Neural-network predictions for known or invented materials (not first-principles results)

When monoclinic BeMgSe2 in Cm is calculated with ML-r²SCAN, the electronic contribution to the dielectric constant is 4.92.
We ran ML-HSE06 on hexagonal GeNb4O12 in P6_3/mmc and found that its electronic contribution to the dielectric constant is 4.59.
When orthorhombic ClEuO3Se in Pnma is calculated with ML-HSE06, the electronic contribution to the dielectric constant is 3.14.
When tetragonal O6TeTm2 in P4_2/mnm is calculated with ML-r2SCANh, the electronic contribution to the dielectric constant is 3.63.
When La2CrO6 in P-1 is calculated with ML-HSE06, the electronic contribution to the dielectric constant is 4.09.
We ran ML-HSE06 on orthorhombic NaO4ScZr in Pmc2_1 and found that its electronic contribution to the dielectric constant is 3.70.
We ran ML-HSEsol on cubic MgS2 in Pa-3 and found that its electronic contribution to the dielectric constant is 4.89.
We ran ML-r2SCAN and r2SCAN+rVV10 on RbY2InSe4 in P-1 and found that its electronic contribution to the dielectric constant is 6.30.
When tetragonal As2BaFeMn in I-4m2 is calculated with ML-r²SCAN, the ion-clamped dielectric constant (r²SCAN) is 13.6.
When trigonal Mn4O9Ti2 in P-3c1 is calculated with ML-HSE06, the electronic contribution to the dielectric constant is 6.91.
We ran ML-r2SCAN+U and HSE06 on triclinic Ca2Mn(NbO4)2·2H2O in P-1 and found that its electronic contribution to the dielectric constant is 3.45.
When hexagonal AsCuSr in P6_3/mmc is calculated with ML-HSE06, the electronic contribution to the dielectric constant is 10.5.
When orthorhombic C4H5NO2S2 in P2_12_12_1 is calculated with ML-HSE06, the electronic contribution to the dielectric constant is 2.95.
We ran ML-r²SCAN on monoclinic Mg5O6Zn in C2/m and found that its ion-clamped dielectric constant (r²SCAN) is 3.22.
We ran ML-HSE06 on orthorhombic Ga5S3Sb3 in Pmm2 and found that its electronic contribution to the dielectric constant is 8.8.
When triclinic C2F6NaO6S2 in P-1 is calculated with ML-r2SCAN+rVV10 and HSE06, the electronic contribution to the dielectric constant is 2.06.